Calculated results with some random noise added

A defect pair of Si-site vanadium and Si-site Mg in 4H-silicon carbide was studied in approximate HSE06, where its (1+/0) defect level above the top of the valence band equals -0.32 eV. Within approximate HSE06, the Al_Hf-Sc_Hf pair in HfZrO4 (Pc) (an ordered alloy) (remark: the host may rearrange around Al_Hf–Sc_Hf(0)) is found to have a transition level above valence band (0/-2) of 1.19 eV. A complex of a single H interstitial and Ta occupying one Zr site at nearest-neighbour separation in m-ZrO2 was studied in approximate HSE06, where its +2/0 ionization level above the VBM equals 3.37 eV. Within approximate HSE06, a single Li atom replacing Ga next to substitutional Ti on the Ga site in β-Ga2O3 is found to have a +2/+1 ionization level above the VBM of 0.61 eV. A complex of the Ba-on-Hf substitution and F at an interstitial site at nearest-neighbour separation in monoclinic HfO2 was studied in approximate HSE06 (remark: Ba_Hf–F_i can rearrange into a lower defect), where its 0/-1 charge-state transition energy above the VBM equals 0.75 eV.